Estimates, from a fitted model

Columns: ML-estimated static dielectric constant; ML-estimated average atomic volume [Å³]
SrAsNO$_{2}$: 10 15.09
K$_{4}$Na$_{3}$Al$_{7}$O$_{14}$: 8 13.45
Tb$_{2}$MnZnO$_{6}$: 19 11.23
Na2GdBr3O7: 7.6 15.95
In$_{2}$FeO$_{4}$: 12 12.61
Sr$_{3}$CeYTi$_{2}$O$_{10}$: 42 13.80
MgTb$_{2}$O$_{4}$: 17 12.97
MgZrV$_{2}$S$_{8}$: 17 21.1
AlP$_{0.9983}$O$_{0.0017}$: 10 20.5
Li$_{6.86}$K$_{0.14}$SbO$_{6}$: 10 9.24
RhO$_{0.1}$P$_{2.9}$: 18 15.52
Be$_{0.51}$Mg$_{0.49}$O: 9 8.24
Ti$_{0.25}$Zr$_{0.25}$Hf$_{0.25}$Sn$_{0.2375}$V$_{0.0125}$O$_{2}$: 29 11.42
K$_{2}$Cu$_{0.99}$Co$_{0.01}$F$_{4}$: 5.9 15.74
PrBSe$_{3}$: 15 23.1
Ba1.92Nd0.04Ce0.04MgGe2S0.75O6.25: 9 17.48